| compound | symmetry | functional | electron effective mass [m_e] |
|---|---|---|---|
| Dy5Cr(BO3)6 | P-3, trigonal | ML-r²SCAN | 12 |